Approximate values from a learned model (not first-principles results):

Crystal, Symmetry, Case, Functional, Remark, Result
Al3Cr3Co3Ni2Ir, F-43m, -, ML-DFT-r2SCAN, -, G 97 GPa
(111)-oriented Ir3In3Si4 surface, Im-3m, -, ML-DFT-r2SCAN, -, surface formation energy 1.1 J/m^2
lithium nitride, Pm-3m, "Li diffusing interstitially, ion charge: 1, path: the easiest", ML-r2SCAN on a learned potential's paths, -, migration barrier E_m 0.3 eV
LaPdAuV, P6_3mc, -, ML-DFT-r2SCAN, -, ħω_p 2.3 eV
a-Ti0.37Zn0.33Hf0.3O1.67, -, -, ML-r2SCAN+rVV10, a learned potential made the glass, ΔE_form -3.0 eV/atom
sodium bromide (110) on a TbNiSb(100) substrate, -, -, ML-r2SCAN+rVV10, this method failed a lab check, W_sep 0.8 J/m^2
tungsten diselenide (0001) on a bismuth ferrite (11-20) substrate, -, -, ML-r2SCAN+rVV10, this method failed a lab check, W_sep 0.4 J/m^2
(100)-oriented AuV2Te6 surface, C2/m, -, ML-r2SCAN+rVV10, -, surface formation energy 0.3 J/m^2
Ba10La3Zr3Sb13As4, P1, -, ML-r2SCAN+rVV10, -, ħω_p 1.3 eV
Cu2B3N3I2, P321, -, ML-r2SCAN+rVV10, -, G 34 GPa
tin disulfide (0001)/indium disilicate (110) stack, -, -, ML-r2SCAN+rVV10 with HSE06 band edges, -, valence band step from the substrate to the film 1.0 eV
monolayer bismuth oxyiodide contacted by antimony(01-12), -, -, ML-r2SCAN+rVV10 with HSE06 band edges, this method failed a lab check, Φ_Bn -0.3 eV
C3H16P2Th2O8, C2/c, -, ML-r2SCAN+rVV10, -, electron band mass 15 m0
NaZn2InGa2S6, Pmn2_1, temperature: 300, ML-DFT-r2SCAN, -, r2SCAN-BTE orientationally averaged lattice thermal conductivity at 300 K in the isotopically pure limit 1.8 W/m-K
CsNdCdTe3, Cmcm, -, ML-DD-RSH-CAM with spin-orbit coupling, 4f levels left out, predicted bandgap energy 2.3 eV
"SiO2/HfO2 (amorphous, oxide dipole layer with Ni/Y = 50/50)", -, -, ML-DFT-r2SCAN, a learned potential made the glass; this method failed a lab check; the HfO2 is largely crystalline, ΔV_T -0.44 V
KHfS2F, P2_1/m, N_{S}, ML-r2SCAN with HSE06 band edges, further charges may be stable, trap level E_t − E_v (0/-1) 0.7 eV
cerium(111)/potassium chloride (110) stack, -, -, ML-r2SCAN+rVV10 with HSE06 band edges, -, Φ_Bn 1.3 eV
(100)-oriented BaMgAl4 surface, Cmmm, -, ML-DFT-r2SCAN, -, electron work function 3.5 eV
Ba2Ti7O16, R-3, "Pt_{Ti}, in the growth that favours it most", ML-r2SCAN with HSE06 band edges, further charges may be stable, ΔH_f (E_F = E_VBM + E_g/2) 0.5 eV
In28Sn4Ir7PdRh24, P4/mmm, -, ML-DFT-r2SCAN, -, predicted bandgap energy 0.0 eV
BaIrO3, C2/m, (100) surface, ML-RPBE, -, E_ad of Cl using RPBE -1.2 eV
Ti6N5, P63/mcm, -, ML-DFT-r2SCAN, -, ρ(300 K) 63 micro-ohm cm
amorphous Si55Mg36Sc9 oxynitride with 30% N, -, -, ML-DFT-r2SCAN, a learned potential made the glass, predicted electronic band gap taking tail states into account 3.3 eV
MgAs4, P4_12_12, "v_{Mg}, in the growth that favours it most", ML-r2SCAN with HSE06 band edges, further charges may be stable, ΔH_f (E_F = E_VBM + E_g/2) 1.5 eV
MgTe, P-3m1, (10-16) surface, ML-r2SCAN+rVV10, -, surface formation energy 0.3 J/m^2
MgRhPtGa, F-43m, -, ML-DFT-r2SCAN, -, ρ(300 K) 8 micro-ohm cm
La12Co6Ge, Im-3, -, ML-DFT-r2SCAN, -, predicted bandgap energy 0.0 eV
PdHg2Si4, Pmn21, -, ML-DFT-r2SCAN, -, bulk modulus K 74 GPa
Sc3InSe6, P1, -, ML-r2SCAN+rVV10, -, electron band mass 0.8 m0
C2Cl5NaCu2O5, P2_1/c, -, ML-r2SCAN+rVV10, -, electron band mass 16 m0
Sr9Ti4Fe3Co9Mo6, P3m1, -, ML-DFT-r2SCAN, -, ħω_p 1.8 eV